At the ML-r²SCAN+rVV10 level, the NaYCd2Te4 (01-12) surface (space group P-3m1) shows an ionization energy of 5.20 eV.

At the ML-r²SCAN+D3 level, amorphous Ge14As25Se61 (remark: a learned potential made the glass) shows a predicted band gap excluding tail states of 1.77 eV.

At the ML-r2SCAN level, the LaNdO3 (10-11) surface (space group R3c) (from the bulk band edges) (remark: 4f levels left out) shows an ionization energy of 4.51 eV.

According to ML-r2SCAN, Rh and Sn on each other's sites in RhSn4 (space group I41/acd) (charge: 0) has a swap energy ΔE_swap for two nearby atoms of 2.34 eV.